Machine-learning estimates, not calculations

compound & theory & remark & W_sep [J m⁻²] \\
\hline
Im-3m V(111) on R-3m RbLuO2(10-14) & ML-r2SCAN+rVV10 & this method failed a lab check: work of separation & 1.6 \\
Ca(001) in contact with ZrO2(001) (baddeleyite type) & ML-r2SCAN+rVV10 & this method failed a lab check: a work of adhesion's change between two substrates & 1.7 \\
tetragonal Si3Ge(112) [diamond structure (110)] covered by tetragonal Pt3Ge(112) & ML-r2SCAN+rVV10 & this method failed a lab check: work of separation & 3.4 \\
orthorhombic Ca2Ge(100) covered by tetragonal YPO4(110) & ML-r2SCAN+rVV10 & - & 0.7 \\
cubic KMgF3(110) covered by orthorhombic ScAlN2(010) [wurtzite (10-10)] & ML-r2SCAN+rVV10 & - & 1.1 \\
tetragonal RuO2(110) covered by cubic Ca(100) & ML-r2SCAN+rVV10 & - & 3.6 \\
orthorhombic GdScO3(001) covered by cubic Pd3Sn(100) & ML-r2SCAN+rVV10 & this method failed a lab check: work of separation & 1.8 \\
hexagonal GaN(11-20) covered by tetragonal TiAl3(112) & ML-r2SCAN+rVV10 & this method failed a lab check: work of separation & 2.7 \\
hexagonal Hf3Al3C5(0001) covered by orthorhombic Ga(111) & ML-r2SCAN+rVV10 & - & 2.2 \\
P4/mmm TaRu(110) on P-62m Pd2Si(10-10) & ML-r2SCAN+rVV10 & - & 4.2 \\
tetragonal WSi2(001) covered by cubic TiN(100) & ML-r2SCAN+rVV10 & - & 1.6 \\
tetragonal Hf2Ge(112) covered by cubic YH2(110) & ML-r2SCAN+rVV10 & - & 2.3 \\
cubic PtSn2(111) covered by W(111) [Im-3m] & ML-r2SCAN+rVV10 & - & 3.4 \\
tetragonal MnPt(110) covered by tetragonal V3B2(100) & ML-r2SCAN+rVV10 & - & 4.6 \\
Im-3m Ta(111) on R-3c Al2O3(0001) & ML-r2SCAN+rVV10 & this method failed a lab check: work of separation & 3.4 \\
tetragonal Bi2O2Se(103) covered by hexagonal Pt2B(0001) & ML-r2SCAN+rVV10 & this method failed a lab check: work of separation & 1.5 \\